Approximate values: calculated results with some random noise added.

For Mg in Ag at 750 K, the approximate r2SCAN meta-GGA lowest site segregation energy ΔE$_{seg}$ is 0.00 eV.
The entry for the B-H pair (B$_{Si}$–H$_{i}$) in 4H-SiC records the approximate HSE06 hybrid DFT E$_{bind}$ for neutral defects (> 0 is attractive) as about 4.4 eV.
[approximate HSE06 hybrid DFT] The E$_{bind}$ for neutral defects (> 0 is attractive) for the Be-Mn pair (Be$_{Ga}$–Mn$_{Ga}$) in GaN (gallium nitride) is 0.84 eV.
With exchange and correlation described by approximate r2SCAN with HSE06 band edges, the barrier height Φ$_{Bn}$ for a film of Ru$_{2}$Si on silicon(100), with Mo segregation (remark: this method failed its lab check) is 0.52 eV.
For the N-vacancy pair (N$_{O}$–V$_{Zn}$) in ZnO (zinc oxide) (remark: N_O–v_Zn(+3) can rearrange into a lower defect; N_O–v_Zn can rearrange into a lower defect), the metastable charge-state transition level (3+/2+) under the CBM expected from approximate HSE06 hybrid DFT is about 1.0 eV.
Method: approximate r2SCAN (VASP, relaxed, k points: 4); property: change in electron Schottky barrier height; structure: substitutional Se on Si site 10 (7 Ti and 2 Si neighbors) in the film of the amorphous Ti$_{0.50}$Si$_{0.50}$/Si contact (sample 21); value: about -0.11 eV.
When the S-doped Ir Σ5(310) grain boundary (substitution at the loose site) is treated with approximate r2SCAN meta-GGA, the segregation energy normalized by the number of defects is about -2.16 eV.
If you need the E$_{bind}$ for (H$_{i}$–H$_{i}$)[0] from H$_{i}$[−] + H$_{i}$[+] (> 0 is attractive) for interstitial H next to interstitial H in cubic Y2O3 (Ia-3), approximate PBE0 gives about 0.7 eV.
For the B-Li pair (B$_{Ga}$–Li$_{Ga}$) in GaN (gallium nitride), the approximate HSE06 hybrid DFT charge-state transition level (0/−) under the CBM is about 2.39 eV.
